Estimates for ideal, clean interfaces

Cmcm ZrGe2(010) on Pm-3m Sc3InN(110) / ML-r²SCAN+rVV10 / interfacial work of separation: 2.57 J m⁻²
Ce(001) on ZrN(001) (rock salt structure) / ML-r²SCAN+rVV10 (remark: this method has passed no lab check, and failed one on pairs that react) / interfacial work of separation: 2.47 J m⁻²
SrO(110) (rock salt structure) covered by K(110) / ML-r²SCAN+rVV10 (remark: this method failed a lab check: a work of adhesion's change between two substrates) / interfacial work of separation: 0.76 J m⁻²
hexagonal Nb₂GaC(0001)/pyrite CuS₂(110) interface / ML-r²SCAN+rVV10 / interfacial work of separation: 4.81 J m⁻²
tetragonal CdSnAs₂(101)/cubic PbSe(110) interface / ML-r²SCAN+rVV10 / interfacial work of separation: 0.62 J m⁻²
P63/mmc Pt2B(0001) on R3m CsGeI3(11-20) / ML-r²SCAN+rVV10 (remark: this method failed a lab check: work of separation) / interfacial work of separation: 1.13 J m⁻²
orthorhombic TiSi(210)/orthorhombic ZnGeN₂(100) interface / ML-r²SCAN+rVV10 (remark: this method failed a lab check: work of separation) / interfacial work of separation: 2.29 J m⁻²
cubic VH₂(111)/1T-PtTe₂(0001) interface / ML-r²SCAN+rVV10 / interfacial work of separation: 0.88 J m⁻²
tetragonal YSi₂(101)/columbite-type MgNb₂O₆(100) interface / ML-r²SCAN+rVV10 (remark: this method failed a lab check: work of separation) / interfacial work of separation: 1.65 J m⁻²
cubic RbF(100)/chalcopyrite MgGeP₂(001) interface / ML-r²SCAN+rVV10 / interfacial work of separation: 0.22 J m⁻²
face-centered cubic Pd(110)/monoclinic TaS₃(102̄) interface / ML-r²SCAN+rVV10 / interfacial work of separation: 1.65 J m⁻²
P6/mmm ScB2(10-11) on Fm-3m NaH(100) / ML-r²SCAN+rVV10 (remark: this method failed a lab check: work of separation) / interfacial work of separation: 0.81 J m⁻²
P21/m ZrTe3(001) on P63/mmc Mo2GaC(0001) / ML-r²SCAN+rVV10 / interfacial work of separation: 2.22 J m⁻²
hexagonal HfB₂(101̄1)/hexagonal WSe₂(0001) interface / ML-r²SCAN+rVV10 (remark: this method failed a lab check: work of separation) / interfacial work of separation: 0.76 J m⁻²
Fd-3m LaPt2(110) on P63/mmc V2AlC(0001) / ML-r²SCAN+rVV10 / interfacial work of separation: 3.8 J m⁻²
orthorhombic Pt₃Ge₂(101)/rhombohedral Th₃N₄(0001) interface / ML-r²SCAN+rVV10 (remark: this method failed a lab check: work of separation) / interfacial work of separation: 1.5 J m⁻²
Pm-3m HoTl(110) on I4/mcm Cr5B3(101) / ML-r²SCAN+rVV10 / interfacial work of separation: 3.56 J m⁻²
cubic CoSi₂(111)/Cu3Au-type VIr₃(100) interface / ML-r²SCAN+rVV10 / interfacial work of separation: 4.75 J m⁻²
tetragonal Hf₅Te₄(110)/monoclinic As₂Te₃(001) interface / ML-r²SCAN+rVV10 (remark: this method failed a lab check: work of separation) / interfacial work of separation: 0.76 J m⁻²
hexagonal Sr(0001)/rhombohedral KLaO₂(101̄4) interface / ML-r²SCAN+rVV10 (remark: this method failed a lab check: work of separation) / interfacial work of separation: 0.42 J m⁻²
hexagonal K₃P(101̄0)/orthorhombic LaYO₃(110) interface / ML-r²SCAN+rVV10 / interfacial work of separation: 1.02 J m⁻²
R-3m YOF(0001) on P63/mmc K3P(10-10) / ML-r²SCAN+rVV10 / interfacial work of separation: 0.26 J m⁻²
Im-3m Nb(100) on I-42d AgAlTe2(110) / ML-r²SCAN+rVV10 (remark: this method failed a lab check: work of separation) / interfacial work of separation: 2.45 J m⁻²
cubic AuZn(110)/cubic LaSn₃(110) interface / ML-r²SCAN+rVV10 / interfacial work of separation: 1.71 J m⁻²
Cu3Au-type NbIr₃(100)/orthorhombic perovskite SrNbO₃(010) interface / ML-r²SCAN+rVV10 / interfacial work of separation: 3.96 J m⁻²
tetragonal Pd₄Se(100)/trigonal AgScSe₂(101̄2) interface / ML-r²SCAN+rVV10 (remark: this method failed a lab check: work of separation) / interfacial work of separation: 1.8 J m⁻²
rhombohedral MgAl₂Se₄(0001)/orthorhombic Ca₃GeO(110) interface / ML-r²SCAN+rVV10 / interfacial work of separation: 0.43 J m⁻²
Y-terminated YB₂(112̄1) (aluminium diboride structure) covered by Ta(110) / ML-r²SCAN+rVV10 (remark: this method has passed no lab check, and failed one on pairs that react) / interfacial work of separation: 2.32 J m⁻²
I4/mmm Pt2Si(100) on P42/mnm CrO2(110) / ML-r²SCAN+rVV10 / interfacial work of separation: 1.38 J m⁻²
cubic LiBr(110)/rhombohedral BiFeO₃(112̄0) interface / ML-r²SCAN+rVV10 / interfacial work of separation: 1.13 J m⁻²
cubic Mo₃Ga(110)/cubic TaC(100) interface / ML-r²SCAN+rVV10 / interfacial work of separation: 3.49 J m⁻²
cubic Laves phase YRh₂(110)/chalcopyrite CaGeN₂(001) interface / ML-r²SCAN+rVV10 (remark: this method failed a lab check: work of separation) / interfacial work of separation: 2.82 J m⁻²